# Machine-learning estimates for materials that may not exist

ML-r2SCAN run on FrRb4F5 (C2/m) (remark: without LO-TO splitting) finished: highest-frequency Γ mode without LO–TO splitting = 257 1/cm
ML-r2SCAN run on rhombohedral NaLi₂YCl₆ (R3, rhombohedral) (remark: without LO-TO splitting) finished: highest-frequency Γ mode without LO–TO splitting = 324 1/cm
ML-r2SCAN run on Ba3Ca3Mo2N8 (P212121) (remark: without LO-TO splitting) finished: highest-frequency Γ mode without LO–TO splitting = 885 1/cm
ML-r2SCAN+rVV10 run on AlTaSe2S2 (P222) (remark: without LO-TO splitting) finished: highest-frequency Γ mode without LO–TO splitting = 488 1/cm
ML-r2SCAN run on Ba6Mg23 (Fm-3m) (remark: without LO-TO splitting) finished: highest-frequency Γ mode without LO–TO splitting = 252 1/cm
ML-HSE06+D3 run on tetragonal CsKLi₂Se₂ (P4mm, tetragonal) (remark: without LO-TO splitting) finished: highest-frequency Γ mode without LO–TO splitting = 354 1/cm
ML-r2SCAN run on cubic Zr₃Ga₃Mo₆N₉O (Fm3̄m, cubic) (remark: without LO-TO splitting) finished: highest-frequency Γ mode without LO–TO splitting = 681 1/cm
ML-r2SCAN+rVV10 run on Fr2Tl12Pd3Br17Cl3 (C2/c) (remark: without LO-TO splitting) finished: highest-frequency Γ mode without LO–TO splitting = 255 1/cm